Machine-learning estimates, not calculations

crystal & functional & remark & work of separation [J/m²] \\
\hline
Mg(0001)–TiAl-terminated Ti$_{3}$AlN(111) interface & ML-r2SCAN+rVV10 & this method has passed no lab check, and failed one on pairs that react & 2.2 \\
CuAu(101)–rutile-type GeO$_{2}$(100) interface & ML-r2SCAN+rVV10 & this method failed a lab check: a work of adhesion's change between two substrates & 0.6 \\
Ba$_{4}$Sb$_{2}$O(001) covered by ThP(100) & ML-r2SCAN+rVV10 & this method failed a lab check: work of separation & 0.6 \\
hexagonal BN(0001) covered by Li(111) & ML-r2SCAN+rVV10 & this method failed a lab check: work of separation & 0.3 \\
P4/mmm MnGa(001) on I4/mmm TiAl3(001) & ML-r2SCAN+rVV10 & - & 4.3 \\
Cu(111)–LaInO$_{3}$(001) interface & ML-r2SCAN+rVV10 & this method failed a lab check: a work of adhesion's change between two substrates & 1.3 \\
Ti(0001) covered by PtGe(001) & ML-r2SCAN+rVV10 & - & 3.8 \\
LaCu$_{2}$(10-11) covered by TiSb$_{2}$(101) & ML-r2SCAN+rVV10 & - & 2 \\
SnO$_{2}$(110) covered by Rb$_{2}$PtS$_{2}$(001) & ML-r2SCAN+rVV10 & - & 0.7 \\
Mg$_{2}$SiO$_{4}$(100) covered by TiAl(101) & ML-r2SCAN+rVV10 & this method failed a lab check: work of separation & 1.1 \\
P4/mmm FeNi(101) on Im-3m Li(100) & ML-r2SCAN+rVV10 & - & 2 \\
HfB$_{12}$(111) covered by SrMg(111) & ML-r2SCAN+rVV10 & - & 3 \\